{"compound": "Ba₂ZrO₄(SeO₃)", "space_group": "P2₁, monoclinic", "method": "ML-DFT-r2SCAN", "integrated intensity of the strongest infrared absorption band [km/mol]": 898}
{"compound": "Fe(BF4)2", "space_group": "C2/c", "method": "ML-r²SCAN+U", "centroid of the phonon DOS [1/cm]": 450}
{"compound": "SrMgZrTe₄", "space_group": "P-1, triclinic", "method": "ML-r²SCAN+rVV10", "net magnetization [μB/atom]": 0.000}
{"compound": "La2CdCu3Sn4", "space_group": "P-4m2", "method": "ML-DFT-r2SCAN", "solar absorptivity of the opaque material [%]": 43.1}
{"compound": "lead bismuth oxyiodide", "space_group": "I4mm, tetragonal", "method": "ML-DFT-r2SCAN", "effective mass of holes in the a–b plane [m0]": 0.63}
{"compound": "CoNi₃Ag₃RuRh₄", "space_group": "P-42m, tetragonal", "method": "ML-DFT-r2SCAN", "solar absorptivity of the opaque material [%]": 26.5}
{"compound": "KBa2Nb3O10", "space_group": "P4/mmm", "method": "ML-DFT-r2SCAN", "electron eff. mass (ab plane) [m0]": 0.30}
{"compound": "trigonal Si₃N₄ (10-10) grown on cubic ErMg (110), lattice match 3", "method": "ML-r²SCAN+rVV10", "d_min (film–substrate) [angstrom]": 2.17}
{"compound": "Ag₉AlSn₂", "space_group": "P4/mmm, tetragonal", "method": "ML-DFT-r2SCAN", "elastic constant C33 [GPa]": 117}
{"compound": "EuIrTeO6", "space_group": "P-31c", "method": "ML-r²SCAN+U", "centroid of the phonon DOS [1/cm]": 353}
{"compound": "K2NaRhCl6", "space_group": "P-3m1", "method": "ML-r²SCAN+rVV10", "phonon contribution to the Helmholtz free energy (T = 600 K) [meV atom⁻¹]": -175}
{"compound": "Sr₃CaS₄", "space_group": "P4/mmm, tetragonal", "method": "ML-r²SCAN+rVV10", "centroid of the phonon DOS [1/cm]": 171}